Ni3Pt5Se8 (Pm) by ML-HSE → estimated band gap 0.09 eV